Estimated by a model fitted to DFT

We ran ML-predicted hybrid DFT (HSE06) on a nitrogen atom occupying an oxygen lattice site neighboring a tungsten atom occupying a hafnium lattice site in hafnium silicate in #141 and found that its binding energy Eb (isolated defects minus complex) for N_O′ + W_Hf′′ → (N_O-W_Hf)′′′ is -0.25 eV.
We ran ML-predicted hybrid DFT (HSE06) on a silicon atom occupying a zirconium lattice site neighboring a tantalum atom occupying a hafnium lattice site in ordered Hf0.5Zr0.5O2 in #7 (ordered alloy structure) and found that its binding energy Eb (isolated defects minus complex) for Si_Zr^• + Ta_Hf^• → (Si_Zr-Ta_Hf)^•• is 0.13 eV.
We ran ML-estimated hybrid DFT (HSE06) on an iron atom occupying an aluminum lattice site neighboring a potassium atom occupying an aluminum lattice site in α-alumina and found that its binding energy Eb (isolated defects minus complex) for Fe_Al^• + K_Al^× → (Fe_Al-K_Al)^• is 1 eV.
When a tin substitutional neighboring a zinc substitutional in diamond-cubic germanium is calculated with surrogate hybrid DFT (HSE06), the binding energy Eb (isolated defects minus complex) for Sn_Ge^× + Zn_Ge′′ + h⁺ → (Sn_Ge-Zn_Ge)′ is 0.1 eV.
When interstitial gallium neighboring vanadium in an interstitial position in β-gallium oxide is calculated with estimated hybrid DFT (HSE06), the binding energy Eb (isolated defects minus complex) for neutral pair from neutral constituents is 0.9 eV.
We ran ML-predicted hybrid DFT (HSE06) on a phosphorus atom occupying a nitrogen lattice site neighboring a tin atom occupying an aluminum lattice site in wurtzite aluminum nitride in #186 and found that its binding energy Eb (isolated defects minus complex) for P_N^•• + Sn_Al^• → (P_N-Sn_Al)^••• is -0.8 eV.
We ran ML-predicted hybrid DFT (HSE06) on a vacancy of O next to interstitial C in wurtzite BeO in P63mc and found that its binding energy Eb (isolated defects minus complex) for V_O^× + C_i^× → (V_O-C_i)^× is 3.1 eV.
When a nitrogen atom occupying an oxygen lattice site neighboring a niobium atom occupying a lanthanum lattice site in hexagonal lanthanum oxide in #164 is calculated with ML-estimated hybrid DFT (HSE06), the binding energy Eb (isolated defects minus complex) for N_O′ + Nb_La′ → (N_O-Nb_La)′′ is 0.4 eV.